Estimates, from a fitted model

For each compound: ML-estimated volume per atom [Å³]; ML-estimated energy of formation [eV per atom]
Ba2(CCs2)F2 = 31.5, -1.82
BaKRh3H3Br3O6 = 16.45, -1.35
YGe6 = 20.0, -0.24
YCdIn2 = 23.8, -0.47
CsLi3H8N4 = 10.49, -0.43
ZrCr3NF10 = 12.19, -2.97
LaMnSeO6 = 12.92, -2.13
Li3Sr3Ni4N3.68Pt0.32 = 16.08, -0.55
Pnna KPH2OF6 = 12.72, -2.48
NaTbO2 = 14.04, -3.08
P-1 C10H8Cl2N2Zn = 11.98, -0.09
Tl4Sn5Bi8Se24 = 28.1, -0.38
Ag0.4Ir0.6 = 15.15, 0.23
Imma MnZnCu2F7 = 12.15, -2.28
Ta2H15C6Cl7 = 13.66, -0.46
Rb2PPd3Se6 = 26.8, -0.63